A fitted model's guesses for known or invented materials:

YSc2Ag6(31-2) surface [C2/m] by ML-RPBE => adsorption energy of H by RPBE -0.5 eV
Hf6Fe16Si7(110) surface [Fm-3m] by ML-RPBE => adsorption energy of H by RPBE -0.9 eV
Sr3Cu4Au4(121) surface [Immm] by ML-RPBE => adsorption energy of CO by RPBE -0.5 eV
Pd2Nb5Mo2N6(0001) surface [R3m] by ML-RPBE => adsorption energy of CO by RPBE -1.1 eV
Tb2Co3Au [R-3m], (10-14) surface by ML-r2SCAN meta-GGA => adsorption energy of HCOO by r2SCAN -3.7 eV
Zn5In2Se2S6 [Pc], (010) surface by ML-RPBE => adsorption energy of C by RPBE 4.7 eV
HfNiPdIn(110) surface [F-43m] by ML-r2SCAN meta-GGA => adsorption energy of H2O by r2SCAN -0.9 eV
ZrAg2Zn(110) surface [P4mm] by ML-RPBE => adsorption energy of S by RPBE -2.5 eV
BaSiO3 (barium metasilicate) [P6_3/mmc], (0001) face by ML-RPBE => adsorption energy of N by RPBE 2.8 eV
Zr2Zn2Al(100) surface [Cmmm] by ML-r2SCAN meta-GGA => adsorption energy of H by r2SCAN -0.8 eV
BaCaY2Cu5SnGe3(011) surface [Pm] by ML-RPBE => adsorption energy of H by RPBE -0.4 eV
Zr2Ta2GaB6(0001) surface [P-6m2] by ML-RPBE => adsorption energy of H by RPBE -0.9 eV
ScB (scandium monoboride) [Fm-3m], (311) face by ML-r2SCAN meta-GGA => adsorption energy of F by r2SCAN -3.1 eV
AgB8Au3(113) surface [P2_1/m] by ML-r2SCAN meta-GGA => adsorption energy of H by r2SCAN -0.8 eV
BeRu3(0001) surface [P6_3/mmc] by an ML model of the study of adsorption in HSE06+D4 (starting from r²SCAN's structures) => adsorption energy of Cl by HSE06+D4 -1.6 eV
Sc2Cu3Ni3Ge4(11-3) surface [C2/m] by an ML model of the study of adsorption in HSE06+D4 (starting from r²SCAN's structures) => adsorption energy of H by HSE06+D4 -0.7 eV
PtMn3(111) surface [Pm-3m] by an ML model of the study of adsorption in HSE06+D4 (starting from r²SCAN's structures) => adsorption energy of H by HSE06+D4 -0.7 eV
KTaSe2(21-30) surface [P6_3/mmc] by ML-r2SCAN meta-GGA => adsorption energy of F by r2SCAN -2.0 eV
YbPdAs [Cmmm], (100) surface by ML-r2SCAN meta-GGA => adsorption energy of O by r2SCAN -0.7 eV
Hf3Zr3NbN8(01-15) surface [R-3m] by an ML model of the study of adsorption in HSE06+D4 (starting from r²SCAN's structures) => adsorption energy of N by HSE06+D4 0.0 eV
Ca2MnP2 [P63/mmc], (10-10) surface by ML-RPBE => adsorption energy of H by RPBE 0.1 eV
Sn5Si [P2/m], (210) surface by ML-r2SCAN meta-GGA => adsorption energy of F by r2SCAN -1.1 eV
Na3Sr2PaTe6(01-15) surface [P3m1] by ML-r2SCAN meta-GGA => adsorption energy of H by r2SCAN 0.1 eV
Ca3GaAs3(101) surface [Pnma] by an ML model of the study of adsorption in HSE06 (starting from r²SCAN's structures) => adsorption energy of H by HSE06 0.2 eV
Sr3YZn4(110) surface [P4/mmm] by an ML model of the study of adsorption in HSE06 (starting from r²SCAN's structures) => adsorption energy of F by HSE06 -2.6 eV
RhSr [Pnma], (011) surface by an ML model of the study of adsorption in HSE06 (starting from r²SCAN+rVV10's structures) => adsorption energy of S by HSE06 -2.8 eV
Sn2Nb5O12(100) surface [P-1] by ML-RPBE => adsorption energy of O by RPBE 0.8 eV
LaNi3As2 [C2/m], (100) surface by ML-RPBE => adsorption energy of CO by RPBE -1.5 eV
HfC [Fm-3m], (211) surface by ML-r2SCAN meta-GGA => adsorption energy of H by r2SCAN -1.0 eV
HfZr2Ge(110) surface [P4_2/n] by ML-r2SCAN meta-GGA => adsorption energy of NH2 by r2SCAN -1.8 eV
TiTcN(001) surface [P4/mmm] by an ML model of the study of adsorption in HSE06 (starting from r²SCAN's structures) => adsorption energy of H by HSE06 0.0 eV
Cu3ZnC(100) surface [Pm-3m] by ML-RPBE => adsorption energy of N by RPBE 0.5 eV